Estimates for ideal, clean interfaces

ML-predicted r²SCAN+rVV10 run on TiAl3(101)/Y2C(0001) finished: work of separation = 2.5 J/m²
ML-predicted r²SCAN+rVV10 run on SrS(100)/NaTmS2(10-14) finished: work of separation = 0.5 J/m²
ML-predicted r²SCAN+rVV10 run on C2/m NbAs2(10-1) on P4/nmm ZrSiS(001) finished: work of separation = 0.7 J/m²
ML-predicted r²SCAN+rVV10 run on P63/mmc Ti3SiC2(0001) on Pca21 ZrO2(110) (remark: this method failed a lab check: work of separation) finished: work of separation = 2.8 J/m²
ML-predicted r²SCAN+rVV10 run on LiBr(110)/CeO2(110) finished: work of separation = 1 J/m²
ML-predicted r²SCAN+rVV10 run on Pd3B(010)/ScRh3(111) finished: work of separation = 3.2 J/m²
ML-predicted r²SCAN+rVV10 run on LaMg2(110)/CsICl2(10-11) (remark: this method failed a lab check: work of separation) finished: work of separation = 2.4 J/m²
ML-predicted r²SCAN+rVV10 run on Fm-3m ErSb(100) on I-42d CdSnAs2(100) (remark: this method failed a lab check: work of separation) finished: work of separation = 0.7 J/m²
ML-predicted r²SCAN+rVV10 run on Ru5Si3(010)/CaWO4(001) (remark: this method failed a lab check: work of separation) finished: work of separation = 1 J/m²
ML-predicted r²SCAN+rVV10 run on Cd(0001)/CdTe(111)B (remark: this method failed a lab check: work of separation) finished: work of separation = 0.6 J/m²
ML-predicted r²SCAN+rVV10 run on I4/mcm Ir3Si(110) on P6/mmm YGa2(0001) finished: work of separation = 4.6 J/m²
ML-predicted r²SCAN+rVV10 run on V(110)–Mg-ended KMgF3(001) interface (remark: this method failed a lab check: a work of adhesion's change between two substrates) finished: work of separation = 0.6 J/m²
ML-predicted r²SCAN+rVV10 run on In(110)/In2Ge2O7(010) (remark: this method failed a lab check: work of separation) finished: work of separation = 1.4 J/m²
ML-predicted r²SCAN+rVV10 run on Cmcm VB(111) on P6/mmm YSi2(11-20) finished: work of separation = 2.7 J/m²
ML-predicted r²SCAN+rVV10 run on CoGe2(111)/Ag(110) finished: work of separation = 1.8 J/m²
ML-predicted r²SCAN+rVV10 run on Ti2GaC(0001)/HoTl(110) finished: work of separation = 3.1 J/m²